Task: estimate the ML-HSE06 with spin–orbit coupling result for an Al$_x$Ga$_{1-x}$Sb (x = 0.875)/In$_x$Al$_{1-x}$As (x = 0.375) heterostructure on AlAs$_{0.25}$Sb$_{0.75}$(001) (remark: this method failed a lab check).
Answer: band offset CBM(In$_{0.375}$Al$_{0.625}$As) − CBM(Al$_{0.875}$Ga$_{0.125}$Sb) -0.52 eV

Q: What does ML-HSE06 with spin–orbit coupling give for a Hg$_{0.3125}$Cd$_{0.6875}$S$_{0.125}$Te$_{0.875}$/GaP heterostructure on InSb(110) (remark: this method failed a lab check)?
A: The band offset CBM(GaP) − CBM(Hg$_{0.3125}$Cd$_{0.6875}$S$_{0.125}$Te$_{0.875}$) is -0.61 eV.